Surrogate-model predictions

Mo₃Si(100) on Mo(110)
functional: ML-estimated r2SCAN+rVV10
work of separation: 4.73 J m-2

Pa-3 MgSe2(110) on P-3m1 ZrS2(0001)
functional: ML-estimated r2SCAN+rVV10
work of separation: 0.23 J m-2

Co₂MnSi(110) on Ba₂ZnO₃(001)
functional: ML-estimated r2SCAN+rVV10
remark: this method failed a lab check: work of separation
work of separation: 1.13 J m-2

Pm-3m TbZn(100) on Im-3m Ta(100)
functional: ML-estimated r2SCAN+rVV10
work of separation: 3.28 J m-2